{"compound": "HoLuF₆", "space_group": "Fm3̄m", "method": "ML-r2SCAN0", "static dielectric constant": 5.26}
{"compound": "Y4C3", "space_group": "I-43d", "method": "ML-DFT (r2SCAN)", "static dielectric constant": 79}
{"compound": "Fr₂KI₃", "space_group": "P3̄m1", "method": "ML-r2SCAN and r2SCAN+rVV10", "static dielectric constant": 5.47}
{"compound": "Cs₃KRb₃NaTe₄O₁₂", "space_group": "P2₁/c", "method": "ML-r2SCANh", "static dielectric constant": 7.9}
{"compound": "Ti₄Sn₁₁MoO₃₂", "space_group": "Fmmm", "method": "ML-DFT (r2SCAN)", "static dielectric constant": 19.0}
{"compound": "Mg₂VI₆", "space_group": "P3̄1m", "method": "ML-r2SCAN and r2SCAN+rVV10", "static dielectric constant": 6.31}
{"compound": "Ce₃Si₃Te₃N₅", "space_group": "P4̄2₁m", "method": "ML-r2SCAN and r2SCAN+rVV10", "static dielectric constant": 17.3}
{"compound": "Ba₃Zn₃P₆Se₁₈S", "space_group": "C2/m", "method": "ML-r2SCAN and r2SCAN+rVV10", "static dielectric constant": 10.2}
{"compound": "Pr₂Pb₂O₇", "space_group": "Fd3̄m", "method": "ML-DFT (r2SCAN)", "static dielectric constant": 19.3}
{"compound": "Gd₆MgZn₃Pd₆O₂₅", "space_group": "I4̄m2", "method": "ML-DFT (r2SCAN)", "static dielectric constant": 16.5}
{"compound": "CBTSe", "space_group": "Ama2", "method": "ML-r2SCAN and r2SCAN+rVV10", "static dielectric constant": 12.1}
{"compound": "MgCdS₂", "space_group": "P4̄m2", "method": "ML-DFT (r2SCAN)", "static dielectric constant": 7.5}
{"compound": "Sb2SiSe5", "space_group": "Cmc21", "method": "ML-r2SCAN+rVV10", "static dielectric constant": 31.3}
{"compound": "iron(III) tantalate", "space_group": "P4̄2₁m", "method": "ML-r2SCAN+U, with HSE06's ε∞", "static dielectric constant": 60.2}
{"compound": "BaSi₂SnO₆", "space_group": "R3m", "method": "ML-r2SCANh", "static dielectric constant": 10.3}
{"compound": "Lu2CdHfO6", "space_group": "P21/c", "method": "ML-DFT (r2SCAN)", "static dielectric constant": 25.9}